Estimated by a model fitted to DFT

Q: What does surrogate r2SCAN+rVV10 give for a hexagonal Cd(0001)/orthorhombic HfTe₅(021) stack?
A: The work of separation is 0.4 J/m².